ML-r²SCAN+rVV10 gives the monoclinic ordered Hg0.5Mg0.5Cl2 (10-1) surface (P2/m, No. 10) a surface energy of 0.21 J m-2.

ML-r2SCAN gives the orthorhombic CsNb3Mo2O14 (100) surface (Imm2, No. 44) a surface energy of 0.62 J m-2.

ML-r2SCAN gives the (20-1) surface of Np2O3Cl4 (P-1) a surface energy of 0.12 J m-2.

ML-PBEsol predicts that the hexagonal Hf3Mo2Ge3 (0001) surface (P6_3/mcm, No. 193) has a surface energy of 2.07 J m-2.